Estimates for ideal, clean interfaces

[surrogate r2SCAN+rVV10] FePd(101)/PtSn₂(111) interface: interface separation energy = 2.15 J/m2
[surrogate r2SCAN+rVV10] PtSn₂(110)/BaO₂(001) interface (remark: this method failed a lab check: work of separation): interface separation energy = 0.52 J/m2
[surrogate r2SCAN+rVV10] Pt₃Sn(111) bonded to TiSi₂(001) (C54 structure) (remark: this method has passed no lab check, and failed one on pairs that react): work of interfacial separation per unit area = 3.69 J/m2
[surrogate r2SCAN+rVV10] NaBr(100)/Mg₂Sn(111) interface: interface separation energy = 0.42 J/m2
[surrogate r2SCAN+rVV10] WC(101̄1)/Pd₇Se₄(110) interface: interface separation energy = 3.36 J/m2
[surrogate r2SCAN+rVV10] Fm-3m Ca(100) on Fm-3m CaF2(110) (remark: this method failed a lab check: work of separation): interface separation energy = 0.61 J/m2
[surrogate r2SCAN+rVV10] HfB₂(101̄1)/Ni₂Si(001) interface: interface separation energy = 4.11 J/m2
[surrogate r2SCAN+rVV10] InGaN₂(100) [wurtzite (11-20)]/tetragonal BaTiO₃(100) interface: interface separation energy = 2.62 J/m2
[surrogate r2SCAN+rVV10] CaMg₂Sb₂(101̄1)/ZnAs(001) interface: interface separation energy = 0.87 J/m2
[surrogate r2SCAN+rVV10] Ir(001) bonded to Ta₃N₅(110) (pseudobrookite structure) (remark: this method failed its lab check): work of interfacial separation per unit area = 2.49 J/m2
[surrogate r2SCAN+rVV10] HoTe(100)/YB₂(101̄1) interface: interface separation energy = 1.45 J/m2
[surrogate r2SCAN+rVV10] Nb₂O₅(100)/RbO(011) interface: interface separation energy = 0.55 J/m2
[surrogate r2SCAN+rVV10] Hf₃Al₃C₅(0001)/Li₃As(0001) interface (remark: this method failed a lab check: work of separation): interface separation energy = 1.09 J/m2
[surrogate r2SCAN+rVV10] NiSi(001)/Pd₂B(101) interface: interface separation energy = 2.97 J/m2
[surrogate r2SCAN+rVV10] Pm-3m TiRu(100) on R-3m RbTbSe2(0001) (remark: this method failed a lab check: work of separation): interface separation energy = 0.6 J/m2
[surrogate r2SCAN+rVV10] YGa₂(101̄1)/hexagonal MoS₂(0001) interface (remark: this method failed a lab check: work of separation): interface separation energy = 0.6 J/m2
[surrogate r2SCAN+rVV10] Nb₃Si(100)/RbAlF₄(001) interface (remark: this method failed a lab check: work of separation): interface separation energy = 0.52 J/m2
[surrogate r2SCAN+rVV10] Dy₂O₂Te(103)/Rb₂Te(110) interface: interface separation energy = 0.4 J/m2
[surrogate r2SCAN+rVV10] V(100)/LiO(101̄2) interface (remark: this method failed a lab check: work of separation): interface separation energy = 7.97 J/m2
[surrogate r2SCAN+rVV10] PtCoO₂(0001)/tetragonal ZrO₂(101) interface (remark: this method failed a lab check: work of separation): interface separation energy = 2.69 J/m2
[surrogate r2SCAN+rVV10] cubic La(111)/TaB(001) interface: interface separation energy = 3.28 J/m2
[surrogate r2SCAN+rVV10] Fm-3m TbTe(100) on R-3m NaRhO2(10-14) (remark: this method failed a lab check: work of separation): interface separation energy = 1.57 J/m2
[surrogate r2SCAN+rVV10] tetragonal ZrO₂(100)/PbSe(110) interface: interface separation energy = 0.72 J/m2
[surrogate r2SCAN+rVV10] NaBr(100)/AlO₂H(100) interface: interface separation energy = 0.46 J/m2
[surrogate r2SCAN+rVV10] PbClF(001)/LiCoO₂(101̄4) interface: interface separation energy = 0.48 J/m2
[surrogate r2SCAN+rVV10] Fm-3m Cu(110) on Pnma TiSi(110): interface separation energy = 3.17 J/m2
[surrogate r2SCAN+rVV10] Pd₇Se₂(001)/NaBr(110) interface (remark: this method failed a lab check: work of separation): interface separation energy = 0.5 J/m2
[surrogate r2SCAN+rVV10] PdCoO₂(011̄5)/In(101) interface: interface separation energy = 2.6 J/m2
[surrogate r2SCAN+rVV10] Rh₂P(110)/CoAsS(010) interface (remark: this method failed a lab check: work of separation): interface separation energy = 1.75 J/m2
[surrogate r2SCAN+rVV10] I4/mmm VNi3(112) on P-3m1 SrMg2As2(0001) (remark: this method failed a lab check: work of separation): interface separation energy = 1.85 J/m2
[surrogate r2SCAN+rVV10] Ag(001) on BaWO4(001) (scheelite structure) (remark: this method failed a lab check: a work of adhesion's change between two substrates): work of interfacial separation per unit area = 0.5 J/m2
[surrogate r2SCAN+rVV10] CoPt(001)/Li(100) interface: interface separation energy = 3.26 J/m2